crystal & symmetry & case & method & remark & transition level ε(0/-1) measured from the VBM [eV] \\
\hline
Cu(C4H4N2)(SCN) & P21 & N vacancy & ML-r2SCAN+rVV10 with HSE06 band edges & further charges may be stable & 1.06 \\
Cu$_{2}$ZnGeSe$_{2}$S$_{2}$ & Pmn2$_{1}$, orthorhombic & lithium atom occupying a zinc lattice site ($\mathrm{Li_{Zn}}$) & ML-r2SCAN with HSE06 band edges & further charges may be stable & 0.05 \\
Sr3WN4 & Pmn21 & Nb on W's site & ML-hybrid DFT (HSE06) & further charges may be stable & 0.74 \\
Bi$_{7}$NbAs$_{8}$S$_{24}$ & P1, triclinic & vacancy on the bismuth sublattice ($\mathrm{V_{Bi}}$) & ML-r2SCAN+rVV10 with HSE06 band edges & further charges may be stable & 0.38 \\
Ba$_{2}$SrTeO$_{6}$ & R-3, rhombohedral & potassium atom occupying a barium lattice site ($\mathrm{K_{Ba}}$) & ML-DD-RSH-CAM & further charges may be stable & 1.87 \\
polar orthorhombic hafnia & Pca2$_{1}$, orthorhombic & titanium atom occupying a hafnium lattice site ($\mathrm{Ti_{Hf}}$) & ML-DFT (r2SCAN) & further charges may be stable & 3.69 \\
ZrSiO4 & I41/amd & In on Zr's site & ML-hybrid DFT (HSE06) & further charges may be stable & 0.50 \\
strontium cyanamide & R-3m, rhombohedral & sodium atom occupying a strontium lattice site ($\mathrm{Na_{Sr}}$) & ML-r2SCAN with HSE06 band edges & further charges may be stable & 1.00 \\